Machine-learning estimates, not calculations

orthorhombic BaPd(111) grown on rhombohedral AgScO2(01-12); ML-r2SCAN+rVV10 (remark: this method failed a lab check: work of separation); work per unit area to separate the interface into two free surfaces 1.22 J m-2
orthorhombic copper monotelluride (001) grown on monoclinic Ga4GeO8(001); ML-r2SCAN+rVV10 (remark: this method failed a lab check: work of separation); work per unit area to separate the interface into two free surfaces 0.33 J m-2
hexagonal YCu5(10-10) grown on orthorhombic BaPd(010); ML-r2SCAN+rVV10; work per unit area to separate the interface into two free surfaces 1.5 J m-2
tetragonal tantalum dioxide (100) grown on quartz-type aluminum arsenate (01-12); ML-r2SCAN+rVV10 (remark: this method failed a lab check: work of separation); work per unit area to separate the interface into two free surfaces 1.84 J m-2
tetragonal Ti3Ge(110) grown on cubic cobalt monosilicide (110); ML-r2SCAN+rVV10; work per unit area to separate the interface into two free surfaces 3.12 J m-2
Fm-3m Ni(111) on Pnma BaCu2Se2(101); ML-r2SCAN+rVV10 (remark: this method failed a lab check: work of separation); work per unit area to separate the interface into two free surfaces 1.99 J m-2
rhombohedral bismuth(0001) grown on cubic iridium(110); ML-r2SCAN+rVV10; work per unit area to separate the interface into two free surfaces 2.66 J m-2
lead(001) coating on gallium phosphate (01−12) (berlinite type); ML-r2SCAN+rVV10 (remark: this method failed a lab check: a work of adhesion's change between two substrates); reversible work per unit area to separate the interface into two free surfaces 0.33 J m-2
trigonal Co2AlSi2(0001) grown on orthorhombic Ag2GeS3(010); ML-r2SCAN+rVV10 (remark: this method failed a lab check: work of separation); work per unit area to separate the interface into two free surfaces 1.36 J m-2
orthorhombic platinum tetrafluoride (010) grown on cubic calcium telluride (100); ML-r2SCAN+rVV10; work per unit area to separate the interface into two free surfaces 2.28 J m-2
tetragonal ditungsten boride (211) grown on face-centered cubic gold(100); ML-r2SCAN+rVV10; work per unit area to separate the interface into two free surfaces 3.31 J m-2
hexagonal nickel antimonide (10-10) grown on trigonal germanium dioxide (10-10); ML-r2SCAN+rVV10 (remark: this method failed a lab check: work of separation); work per unit area to separate the interface into two free surfaces 1.34 J m-2
tetragonal thallium indium diselenide (100) grown on rhombohedral cesium dichloroiodide (10-11); ML-r2SCAN+rVV10; work per unit area to separate the interface into two free surfaces 0.22 J m-2
R-3m PdCoO2(0001) on Pca21 HfO2(210); ML-r2SCAN+rVV10 (remark: this method failed a lab check: work of separation); work per unit area to separate the interface into two free surfaces 2.21 J m-2
orthorhombic molybdenum trioxide (100) grown on emplectite BiCuS2(100); ML-r2SCAN+rVV10; work per unit area to separate the interface into two free surfaces 0.47 J m-2
tetragonal calcium peroxide (001) grown on orthorhombic Gd3NbO7(010); ML-r2SCAN+rVV10; work per unit area to separate the interface into two free surfaces 1.04 J m-2
cubic nickel monoaluminide (110) grown on tetragonal digallium pentatelluride (100); ML-r2SCAN+rVV10 (remark: this method failed a lab check: work of separation); work per unit area to separate the interface into two free surfaces 0.67 J m-2
tetragonal TaRu(111) grown on monoclinic yttrium disilicate (110); ML-r2SCAN+rVV10 (remark: this method failed a lab check: work of separation); work per unit area to separate the interface into two free surfaces 1.86 J m-2
tetragonal Mo5Ge3(110) grown on cubic calcium(111); ML-r2SCAN+rVV10; work per unit area to separate the interface into two free surfaces 2.31 J m-2
yttrium(0001) coating on tungsten trioxide (010) (monoclinic tungsten trioxide type); ML-r2SCAN+rVV10 (remark: this method failed a lab check: a work of adhesion's change between two substrates); reversible work per unit area to separate the interface into two free surfaces 3.84 J m-2
hexagonal zirconium(10-11) grown on tetragonal diplatinum silicide (100); ML-r2SCAN+rVV10; work per unit area to separate the interface into two free surfaces 4.35 J m-2
cubic thorium mononitride (110) grown on hexagonal zinc oxide (11-20); ML-r2SCAN+rVV10 (remark: this method failed a lab check: work of separation); work per unit area to separate the interface into two free surfaces 2.72 J m-2
Na(110) on NiSi(210) (MnP structure); ML-r2SCAN+rVV10 (remark: this method has passed no lab check, and failed one on pairs that react); reversible work per unit area to separate the interface into two free surfaces 1.69 J m-2
Pm-3m Sc3InN(110) on P42/mnm MgF2(110); ML-r2SCAN+rVV10 (remark: this method failed a lab check: work of separation); work per unit area to separate the interface into two free surfaces 1.11 J m-2
L12 ScRh3(100) grown on trigonal tantalum hemicarbide (10-10); ML-r2SCAN+rVV10; work per unit area to separate the interface into two free surfaces 6.28 J m-2
α-BaCu2Se2(001) grown on rhombohedral lanthanum aluminate (11-20); ML-r2SCAN+rVV10; work per unit area to separate the interface into two free surfaces 1.03 J m-2
I-43d Cu15Si4(110) on Fm-3m LaTe(100); ML-r2SCAN+rVV10; work per unit area to separate the interface into two free surfaces 1.88 J m-2
P6/mmm ZrB2(10-11) on Pm-3m NiAl(110); ML-r2SCAN+rVV10; work per unit area to separate the interface into two free surfaces 3.4 J m-2
cubic LaCd(111) grown on hexagonal niobium nitride (10-10); ML-r2SCAN+rVV10; work per unit area to separate the interface into two free surfaces 2.13 J m-2
Fd-3m SrPd2(100) on Fm-3m HoTe(100); ML-r2SCAN+rVV10; work per unit area to separate the interface into two free surfaces 1.77 J m-2
tetragonal iron platinum (101) grown on cubic magnesium stannide (110); ML-r2SCAN+rVV10 (remark: this method failed a lab check: work of separation); work per unit area to separate the interface into two free surfaces 2.48 J m-2
I-42m Ag2BaGeS4(001) on F-43m CdTe(110); ML-r2SCAN+rVV10; work per unit area to separate the interface into two free surfaces 0.4 J m-2